Machine-learning estimates, not calculations

Q: What does ML-predicted r²SCAN+rVV10 give for WC-type MoP(10-11)/δ-Ni2Si(001)?
A: The work of separation W_sep is 3.66 J m⁻².

Task: estimate the ML-predicted r²SCAN+rVV10 result for Mg(0001) on a GaN(10−10) (wurtzite structure) substrate (remark: this method failed its lab check).
Answer: work of separation W_sep 1.6 J m⁻²

Task: estimate the ML-predicted r²SCAN+rVV10 result for tetragonal XeF2(101)/cubic KBr(100).
Answer: work of separation W_sep 0.18 J m⁻²

Task: estimate the ML-predicted r²SCAN+rVV10 result for Im-3m Na(110) on Pbcn Mo2C(101).
Answer: work of separation W_sep 1.43 J m⁻²

Q: What does ML-predicted r²SCAN+rVV10 give for fcc Al(110)/rhombohedral RbLuSe2(11-20) (remark: this method failed a lab check: work of separation)?
A: The work of separation W_sep is 0.64 J m⁻².

Task: estimate the ML-predicted r²SCAN+rVV10 result for tetragonal Nb3Si2(110)/orthorhombic TiSi(001).
Answer: work of separation W_sep 3.83 J m⁻²

Q: What does ML-predicted r²SCAN+rVV10 give for hexagonal Zr(10-11)/tetragonal PrOI(001) (remark: this method failed a lab check: work of separation)?
A: The work of separation W_sep is 0.72 J m⁻².

Task: estimate the ML-predicted r²SCAN+rVV10 result for orthorhombic Pd2B(110)/trigonal Ge2As2Te5(0001) (remark: this method failed a lab check: work of separation).
Answer: work of separation W_sep 1.2 J m⁻²

Task: estimate the ML-predicted r²SCAN+rVV10 result for tetragonal LaCuOSe(102)/half-Heusler LiZnP(110).
Answer: work of separation W_sep 0.88 J m⁻²

Q: What does ML-predicted r²SCAN+rVV10 give for P63/mcm Sc5Si3(0001) on P63/m Sr3GaN3(0001) (remark: this method failed a lab check: work of separation)?
A: The work of separation W_sep is 2.56 J m⁻².

Task: estimate the ML-predicted r²SCAN+rVV10 result for hexagonal LaCu2(0001)/hexagonal WC(11-20).
Answer: work of separation W_sep 3.36 J m⁻²

Q: What does ML-predicted r²SCAN+rVV10 give for P-3m1 CaMg2Bi2(0001) on R-3c AlF3(0001)?
A: The work of separation W_sep is 1.06 J m⁻².

Task: estimate the ML-predicted r²SCAN+rVV10 result for tetragonal Ta2Se(001)/orthorhombic K2PtS2(001) (remark: this method failed a lab check: work of separation).
Answer: work of separation W_sep 0.3 J m⁻²

Task: estimate the ML-predicted r²SCAN+rVV10 result for rock-salt ThP(100)/antifluorite K2Te(110) (remark: this method failed a lab check: work of separation).
Answer: work of separation W_sep 0.53 J m⁻²

Q: What does ML-predicted r²SCAN+rVV10 give for rhombohedral NiS(10-11)/cubic PbS(100) (remark: this method failed a lab check: work of separation)?
A: The work of separation W_sep is 0.52 J m⁻².

Q: What does ML-predicted r²SCAN+rVV10 give for cubic LuPd(110)/cubic ZnGa2O4(110) (remark: this method failed a lab check: work of separation)?
A: The work of separation W_sep is 3.03 J m⁻².

Task: estimate the ML-predicted r²SCAN+rVV10 result for tetragonal Hf3Si2(100)/fcc Pt(111).
Answer: work of separation W_sep 5.59 J m⁻²

Q: What does ML-predicted r²SCAN+rVV10 give for defect chalcopyrite ZnIn2Se4(100)/cubic ZnAl2O4(100)?
A: The work of separation W_sep is 1.32 J m⁻².

Task: estimate the ML-predicted r²SCAN+rVV10 result for cubic LaCd(100)/cubic ScS(100).
Answer: work of separation W_sep 1.12 J m⁻²

Task: estimate the ML-predicted r²SCAN+rVV10 result for Sb(0001) on SrVO3(110) (cubic perovskite structure) (remark: this method has passed no lab check, and failed one on pairs that react).
Answer: work of separation W_sep 0.37 J m⁻²

Task: estimate the ML-predicted r²SCAN+rVV10 result for antifluorite K2S(111)/hexagonal AlN(10-10).
Answer: work of separation W_sep 0.68 J m⁻²

Q: What does ML-predicted r²SCAN+rVV10 give for B2 VTc(110)/α-Ti2Se(010)?
A: The work of separation W_sep is 3.77 J m⁻².

Q: What does ML-predicted r²SCAN+rVV10 give for orthorhombic ScSi(001)/monoclinic Sc2Si2O7(110) (remark: this method failed a lab check: work of separation)?
A: The work of separation W_sep is 1.01 J m⁻².

Q: What does ML-predicted r²SCAN+rVV10 give for orthorhombic Ti3B4(001)/tetragonal LuPO4(110) (remark: this method failed a lab check: work of separation)?
A: The work of separation W_sep is 1.39 J m⁻².